| formula | space group | functional | estimated least direct gap slope with log volume [eV] |
|---|---|---|---|
| MgCd₃S₄ | P4̄3m | ML-r²SCAN | -3.09 |
| Li6Zr6HI18 | P2 | ML-r²SCAN | 0.33 |
| Cu₂Nb₂O₇ | Fd3̄m | ML-r²SCAN | 0.06 |
| ZnMnMo₄O₈ | F4̄3m | ML-r²SCAN+U | -1.21 |